ML-r2SCAN+rVV10 gives N10H18O6Zn (P21) a VB1–VB2 splitting of 0.002 eV. ML-r2SCAN shifted to the HSE06 gap + SOC gives the potassium barium vanadium oxide KBa2V5O15 (Pc, No. 7) a Vd of 21.8. ML-DFT (r2SCAN) predicts that KYZn2F8 (I422) has an estimated direct gap Eg^dir of 5.61 eV. ML-DFT (r2SCAN) predicts that Y2Pd (P4/nmm) has an rms Fermi velocity ⟨v_F²⟩^(1/2) of 3.58 ×10⁵ m/s. ML-DFT (r2SCAN) gives Ca2MnB10 (Pbam) a volume per atom of 9.98 Å^3/atom. ML-hybrid DFT (HSE06) gives RbSc4Mn4Cl5O12 (C2/m, No. 12) an estimated direct gap Eg^dir of 3.06 eV. ML-hybrid DFT (HSE06) predicts that the (010) surface plane of lithium bismuth oxide LiBiO2 (Pna21, No. 33) (from the bulk band edges) has a CBM depth below vacuum of 2.30 eV. ML-r2SCAN with HSE06 band edges predicts that the ZrIr3/Si(001) metal-semiconductor junction (remark: this method failed a lab check) has a Schottky barrier to the valence band of 0.61 eV. ML-DFT (r2SCAN) predicts that NaGeO(AsO4) (C2/c) has a Debye temp. (from avg. phonon frequency) of 777 K. ML-DFT (r2SCAN) gives the strontium gold fluoride SrAu2F8 (P4/mcc, No. 124) a phonon contribution to the Helmholtz free energy (T = 200 K) of 27.1 meV per atom. ML-r2SCAN+U gives CdFeTi(PO4)3 (R3c, No. 161) (absolute temperature 300 K) a coherences' conductivity κC as a percentage of total lattice thermal conductivity of 40.6. ML-DFT (r2SCAN) gives LaAlTeSe6 (P-1, No. 2) a density-of-states mass md* for holes of 2.74 m0. ML-r2SCAN+rVV10 gives Ba6Na2InSb2P2 (R-3, No. 148) a bulk-to-shear modulus ratio of 1.84. ML-DFT (r2SCAN) gives PrGa4Co6Ir3Pd (Pnma, No. 62) (remark: 4f moments left out) a largest local spin moment inside an integration sphere of 1.91 μB. ML-DFT (r2SCAN) gives Ba8Fe3NiSb4O24 (R-3m, No. 166) a mean-field ordering temperature of 312 K. ML-r2SCAN+rVV10 gives Mg3AsSb (Pm-3m, No. 221) a volume per atom of 23.4 Å^3/atom. ML-DFT (r2SCAN) gives the La-Mg-Zr-Zn compound La3MgZr2Zn7 (R32, No. 155) an interband part of Im ε(ω) at a photon energy of 1.5 eV of 29.0. ML-DFT (r2SCAN) predicts that Ba6Sc3ZnCu23Sb3 (I4mm, No. 107) has an interband part of Im ε(ω) at a photon energy of 0.5 eV of 57. ML-DFT (r2SCAN) predicts that the titanium tantalum oxide TiTaO4 (C2, No. 5) (absolute temperature 300 K) has a phonon thermal conductivity κph in grains of size 100 nm of 4.9 W/m·K. ML-DFT (r2SCAN) predicts that the Ac-Ru-Bi compound AcRuBi (F-43m, No. 216) has a magnon band width of 122 meV. ML-r2SCAN+rVV10 gives ordered YAl0.25Ga0.75 (R3m, No. 160) a volume-normalised absorption cross-section of a small spherical particle in water over 700–1350 nm of 4.79 μm²/μm³. ML-r2SCAN+rVV10 predicts that the lanthanum indium selenide LaInSe3 (Pnma, No. 62) (absolute temperature 300 K) has a median mean free path of heat carriers of 10.7 nm. ML-DFT (r2SCAN) gives calcium peroxide (R-3m, No. 166) a longitudinal elastic wave velocity (vl) of 7.18 km/s. ML-hybrid DFT (HSE06) predicts that K2MnNO3F4 (P21/c, No. 14) has an estimated direct gap Eg^dir of 3.57 eV.